# Properties predicted by machine learning for known or invented materials (not simulated directly)

Formula	Symmetry	System	Method	Remark	Result
In0.5625Ga0.4375As0.75Sb0.25/InxGa1−xP (x = 0.9375) heterostructure on a (001) GaAs substrate	-	-	ML-HSE06 + spin-orbit coupling	this method failed a lab check	electron barrier from the first layer into the second 0.17 eV
FrCuAcS3	Cmcm	-	ML-hybrid DFT (HSE06)	-	predicted band gap 0.00 eV
La2CrPdAs2O2	P-4m2	-	ML-DFT (r2SCAN)	-	predicted band gap 0.00 eV
RhBi on a gallium nitride (0001) substrate	-	-	ML-r²SCAN with HSE06 band edges	this method failed a lab check	electron barrier 0.49 eV
KSrSi3Cl11	Ima2	antisite strontium on the potassium sublattice	ML-hybrid DFT (HSE06)	further charges may be stable	transition level above valence band (+1/0) 3.73 eV
Ca3Pt–a-SiO2 interface	-	-	ML-DFT (r2SCAN)	a learned potential made the glass; this method failed a lab check	effective work function 2.96 eV
SrCa2ScBi3	P21	(10-2) facet, from the bulk band edges	ML-hybrid DFT (HSE06)	-	ionization potential 3.54 eV
lanthanum gallate/sodium niobate heterostructure on a (001) La0.5Bi0.5ScO3 substrate	-	-	an ML model of a dielectric-dependent hybrid + spin-orbit coupling	this method failed a lab check	electron barrier from the first layer into the second -2.12 eV
In0.8125Al0.1875Sb/Hg0.375Mg0.625S0.0625Te0.9375 on GaSb(001)	-	-	ML-HSE06 + spin-orbit coupling	this method failed a lab check	electron barrier from the first layer into the second -0.02 eV
melt-quenched amorphous As0.4Te0.37S0.23	-	-	an ML model of a learned potential	-	density 4.59 g/cm³
Cu2MgSiO5	C2/m	-	ML-hybrid DFT (HSE06)	-	predicted band gap 3.72 eV
Al8H10K2N2Zn	C2/c	(010) facet, from the bulk band edges	ML-r²SCAN+rVV10	-	ionization potential 4.37 eV
CdHgSi2P4	I-4	-	ML-hybrid DFT (HSE06)	-	electronic permittivity 10.1
melt-quenched amorphous Zr0.71Al0.17Ti0.12O1.92	-	-	ML-DFT (r2SCAN)	a learned potential made the glass	static dielectric constant 21.7
Pd5Be4Zn	P4/mmm	Be and Pd on each other's sites, charge: 0	ML-DFT (r2SCAN)	-	energy to exchange two nearby atoms 1.56 eV
rubidium chloride (100) covered by bcc tungsten(110)	-	-	ML-r²SCAN+rVV10 with HSE06 band edges	this method failed a lab check	electron barrier 1.88 eV
InNa4S8	R-3m	(0001) surface	an ML model of the study of adsorption in HSE06+D4 (starting from r²SCAN's structures)	-	adsorption energy of CO by HSE06+D4 -0.41 eV
C6H4ClIO	P21/c	-	ML-r²SCAN and r²SCAN+rVV10	-	static permittivity 4.31
interface between cobalt(0001) and lanthanum aluminate (11−20) (rhombohedral perovskite type)	-	-	ML-r²SCAN+rVV10 with HSE06 band edges	-	electron barrier 1.56 eV
Zn2OS	I-42d	vanadium-on-zinc substitution	ML-r²SCAN with HSE06 band edges	further charges may be stable	transition level above valence band (+1/0) 2.43 eV
V4W13	Pmm2	-	ML-DFT (r2SCAN)	without LO-TO splitting	top optical phonon 301 cm⁻¹
interface between nickel monoaluminide (110) and magnesium oxide (001) (rock salt type)	-	-	ML-r²SCAN+rVV10	this method failed a lab check	work of separation 0.69 J/m²
Cs2ZrSb2	Ibam	-	ML-hybrid DFT (HSE06)	-	electronic permittivity 6.54
Cd2ZnSe2S	Cmc21	(010) facet	ML-DFT (r2SCAN)	-	ionization potential 6.08 eV